{"formula": "MgZn4Se5", "sg": "I-4", "xc": "ML-r2SCAN+rVV10", "F_vib(600 K) [meV atom⁻¹]": -166}
{"formula": "Ba2Ta", "sg": "R32", "xc": "ML-r2SCAN+rVV10", "F_vib(600 K) [meV atom⁻¹]": -287}
{"formula": "Sr3Cu3Sc4O12", "sg": "I4/mcm", "xc": "ML-DFT-r2SCAN", "F_vib(600 K) [meV atom⁻¹]": -67}
{"formula": "Li2Mg2FeH8", "sg": "Pbam", "xc": "ML-DFT-r2SCAN", "F_vib(600 K) [meV atom⁻¹]": 85}
{"formula": "Ca3AlN3", "sg": "P1", "xc": "ML-DFT-r2SCAN", "F_vib(600 K) [meV atom⁻¹]": -50}
{"formula": "Y2NiGeRh2", "sg": "I-4m2", "xc": "ML-DFT-r2SCAN", "F_vib(600 K) [meV atom⁻¹]": -175}
{"formula": "ordered Sr0.5Ca0.5S", "sg": "I41/amd", "xc": "ML-DFT-r2SCAN", "F_vib(600 K) [meV atom⁻¹]": -141}
{"formula": "Sr5Ni2O8", "sg": "I4/mmm", "xc": "ML-DFT-r2SCAN", "F_vib(600 K) [meV atom⁻¹]": -85}
{"formula": "SrNi2TeSe6", "sg": "R3", "xc": "ML-r2SCAN+U", "F_vib(600 K) [meV atom⁻¹]": -192}
{"formula": "Li3NbSe4", "sg": "P2/c", "xc": "ML-DFT-r2SCAN", "F_vib(600 K) [meV atom⁻¹]": -157}
{"formula": "PbBiSbO6", "sg": "P-31c", "xc": "ML-DFT-r2SCAN", "F_vib(600 K) [meV atom⁻¹]": -75}
{"formula": "SrMn3O7", "sg": "R-3", "xc": "ML-r2SCAN+U", "F_vib(600 K) [meV atom⁻¹]": -19}